Surrogate-model predictions

estimated HSE06 hybrid DFT predicts that interstitial Cu neighboring interstitial Ni in 4H-carborundum (remark: shallow levels aren't counted) has a (2+/1+) double donor level above the valence band of 0.44 eV.